Learned estimates of DFT results for known or invented materials (not simulated directly).

We ran ML-r²SCAN+rVV10 on Mn₄H₁₀Cl₂Po₂Zn in P2₁/c and found that its E_f is -0.3 eV atom⁻¹.